Crystal	Functional	Remark	Formation energy E_f [eV per atom]
amorphous Y96Si4 oxide	ML-r2SCAN+rVV10	a learned potential made the glass	-3.8
Ta–Zr–Al–O glass (17.9 at.% Ta, 9.9 at.% Zr, 3.1 at.% Al and 69.1 at.% O)	ML-r2SCAN+rVV10	a learned potential made the glass	-3.2
AlWSiH glass (atomic ratio Al:W:Si:H = 30:22:36:12, 1.845 g/cc)	ML-r2SCAN+rVV10	a learned potential made the glass	0.2
amorphous Si66Zr24Ca10 oxynitride with 44% N	ML-r2SCAN+rVV10	a learned potential made the glass	-2.3
Ti–Nb–Zr–O glass (19.4 at.% Ti, 9.2 at.% Nb, 3.2 at.% Zr and 68.2 at.% O)	ML-r2SCAN+rVV10	a learned potential made the glass	-3.2
BC:H glass (34 at.% B, 29 at.% C and 37 at.% H, 1.558 g/cc)	ML-r2SCAN+rVV10	a learned potential made the glass	0.1
GeSbTe glass (atomic ratio Ge:Sb:Te = 14:28:58)	ML-r2SCAN+rVV10	a learned potential made the glass	0.0
Al–Sc–Si–O glass (23.7 at.% Al, 9.7 at.% Sc, 5.4 at.% Si and 61.1 at.% O)	ML-r2SCAN+rVV10	a learned potential made the glass	-3.3
amorphous Ge76Si24 oxide	ML-r2SCAN+rVV10	a learned potential made the glass	-2.0
Ta–Ba–O glass (23.8 at.% Ta, 8.4 at.% Ba and 67.8 at.% O)	ML-r2SCAN+rVV10	a learned potential made the glass	-3.2
B–Al–O glass (29.6 at.% B, 10.4 at.% Al and 60 at.% O)	ML-r2SCAN+rVV10	a learned potential made the glass	-2.7
BOH glass (atomic ratio B:O:H = 26:24:50, 2.270 g/cc)	ML-r2SCAN+rVV10	a learned potential made the glass	-0.8
SbPTe glass (atomic ratio Sb:P:Te = 73:20:7)	ML-r2SCAN+rVV10	a learned potential made the glass	0.2
Sr–Ta–O glass (19.6 at.% Sr, 17.4 at.% Ta and 63 at.% O)	ML-r2SCAN+rVV10	a learned potential made the glass	-3.2
amorphous Ti47Ta34Si19 oxide	ML-r2SCAN+rVV10	a learned potential made the glass	-3.1
Si–In–Zn–O glass (28.8 at.% Si, 3.5 at.% In, 2.4 at.% Zn and 65.3 at.% O)	ML-r2SCAN+rVV10	a learned potential made the glass	-2.8
amorphous In28Te72	ML-r2SCAN+rVV10	a learned potential made the glass	-0.2
Si–Al–O–N glass (19.6 at.% Si, 18.9 at.% Al, 49.2 at.% O and 12.3 at.% N)	ML-r2SCAN+rVV10	a learned potential made the glass	-2.6
glassy ZrNiTi (atomic ratio Zr:Ni:Ti = 58:37:5)	ML-DFT-r2SCAN	a learned potential made the glass	-0.2
C:H glass (51 at.% C and 49 at.% H, 1.693 g/cc)	ML-r2SCAN+rVV10	a learned potential made the glass	0.1
glassy ZrNiAl (atomic ratio Zr:Ni:Al = 78:19:3)	ML-DFT-r2SCAN	a learned potential made the glass	-0.1
glassy FeScB (atomic ratio Fe:Sc:B = 60:13:27)	ML-DFT-r2SCAN	a learned potential made the glass	-0.1
Zr–Ti–La–O glass (17.6 at.% Zr, 10.3 at.% Ti, 6.5 at.% La and 65.6 at.% O)	ML-r2SCAN+rVV10	a learned potential made the glass	-3.6
Al–Si–Ba–Sr–O glass (23.8 at.% Al, 10.1 at.% Si, 3.5 at.% Ba, 1.6 at.% Sr and 61 at.% O)	ML-r2SCAN+rVV10	a learned potential made the glass	-3.2